In place of calculations or measurements, all entries below give a machine-learned model's estimate of what the named method would yield. Some random noise has been added.

Going by ML-estimated r2SCAN, the energy of segregation (dopant at the optimal interface site minus dopant in the semiconductor) for a substitutional S atom at the plane of contact between amorphous Ca0.8Ge0.2O1.2 and SiGe(001) (remark: an idealized interface; a learned potential made the glass) should be -1.7 eV.
Result for zinc-blende CdTe containing the S-on-Te substitution and the Te monovacancy as nearest neighbours, ML-estimated HSE06 level, binding energy (cost of moving the two defects far apart, all species neutral): 0.4 eV.
For the best-site segregation energy for an extra Hf atom between lattice sites at the Au/Ge(111) interface (remark: an idealized interface), the ML-estimated r2SCAN value is -2.08 eV.
For the first-neighbour pair formed by one Zn atom in an interstitial position and the Ca-on-Si substitution in Si, ML-estimated HSE06 gives the neutral-state binding energy as about 2.8 eV.
The predicted segregation energy (best interface site versus semiconductor bulk, negative values favour pile-up) for a single Sn atom replacing Ge at the interface of Ge(111) with an overlayer of NiSi2 (fluorite type) (remark: an idealized interface), using ML-estimated r2SCAN, is -0.4 eV.
The entry for the Mo_i defect at the buried interface of NbB-covered Si(001) (remark: an idealized interface) records the ML-estimated r2SCAN dopant segregation energy (positive if the dopant prefers the semiconductor interior to every interface site) as about -3.3 eV.
If ML-estimated r2SCAN is used for Hf(0001) on FeSi-type CoSi(001) with O at a dose of 1.3e15 cm^-2 trapped beneath the film (remark: not checked against measurements), the resulting work of separation after relaxation is 1.7 J/m².
The ML-estimated HSE06 data give the binding energy (cost of moving the two defects far apart, all species neutral) for Cr at an interstitial site and the Se-on-Si substitution in adjacent positions in the silicon lattice as about 0.4 eV.
Note on the nearest-neighbour configuration of the Hf_Si substitutional defect and a single Zr atom replacing Si in silicon: neutral complex binding energy with ML-estimated HSE06 is about 2.1 eV.
